Compound  Theory  Valence-band edge of RbLaO2 above that of MgSe [eV]
rhombohedral RbLaO2(10-14) grown on cubic MgSe(100)  ML-r2SCAN+rVV10 with HSE06 band edges  -1.5